Estimated by a model fitted to DFT

crystal  theory  remark  ideal work of separation [J/m2]
rhombohedral RbLaO$_{2}$(10$\bar{1}$4) grown on hexagonal MoSe$_{2}$(0001)  surrogate r2SCAN+rVV10  -  0.43
hexagonal YCu$_{5}$(0001) grown on antifluorite Na$_{2}$Te(111)  surrogate r2SCAN+rVV10  this method failed a lab check: work of separation  0.95
fcc Pt(111) grown on zircon-type TbVO$_{4}$(100)  surrogate r2SCAN+rVV10  this method failed a lab check: work of separation  0.94
fcc Ag(100) grown on orthorhombic Sr$_{3}$GeO(010)  surrogate r2SCAN+rVV10  this method failed a lab check: work of separation  0.94
chalcopyrite CuBS$_{2}$(110) grown on orthorhombic CaBr$_{2}$(100)  surrogate r2SCAN+rVV10  -  0.28
R-3m B13C2(01-12) on Pm-3m MgAu(110)  surrogate r2SCAN+rVV10  -  2.36
trigonal SrMg$_{2}$As$_{2}$(0001) grown on cubic SiGe(110)  surrogate r2SCAN+rVV10  -  0.97
CsCl-type YbIn(110) grown on hexagonal Pd$_{2}$Ge(10$\bar{1}$0)  surrogate r2SCAN+rVV10  -  2.73
cubic TiIr$_{3}$(100) grown on perovskite CaSnO$_{3}$(010)  surrogate r2SCAN+rVV10  this method failed a lab check: work of separation  3.76
cubic ZnSe(111)A grown on SnSe(100) (Pnma)  surrogate r2SCAN+rVV10  -  0.37
cubic SrN$_{2}$O$_{6}$(110) grown on cubic GaSb(110)  surrogate r2SCAN+rVV10  -  0.29
post-perovskite CaPtO$_{3}$(011) grown on orthorhombic Ba$_{3}$P$_{4}$(110)  surrogate r2SCAN+rVV10  -  2.22